formula	symmetry	functional	remark	result
FrBr2F	P4/mmm	ML-r2SCAN+rVV10	-	bulk elastic modulus 18.7 GPa
Zr3Cu4Si2 on top of F-terminated diamond (001)	-	ML-r2SCAN with HSE06 band edges	this method failed a lab check	n-type Schottky barrier height 0.51 eV
KBrO3 (11-20) (R3m)/Bi2TeO5 (100) (Aem2) heterointerface	-	ML-r2SCAN+rVV10 with HSE06 band edges	-	VBO (KBrO3 relative to Bi2TeO5) -1.20 eV
RuSrAsO	P4/nmm	ML-hybrid DFT (HSE06)	-	predicted E_gap 0.00 eV